1. monolayer GeS on 1T-TaS2: ML-r2SCAN+rVV10 unrelaxed W_sep 0.33 J m-2
2. monolayer BiOCl supported on Cu(111): ML-r2SCAN+rVV10 unrelaxed W_sep 0.41 J m-2
3. monolayer MoS₂ supported on Re(0001): ML-r2SCAN+rVV10 unrelaxed W_sep 1.61 J m-2
4. monolayer MoSe₂ supported on Bi(011̄2): ML-r2SCAN+rVV10 unrelaxed W_sep 0.36 J m-2
5. monolayer h-BN supported on Co(0001): ML-r2SCAN+rVV10 unrelaxed W_sep 0.86 J m-2
6. monolayer SnSe₂ supported on HfTe₂: ML-r2SCAN+rVV10 unrelaxed W_sep 0.22 J m-2
7. monolayer HfSe₂ supported on CoSi₂(110): ML-r2SCAN+rVV10 unrelaxed W_sep 0.56 J m-2
8. monolayer h-BN supported on In(101): ML-r2SCAN+rVV10 unrelaxed W_sep 0.30 J m-2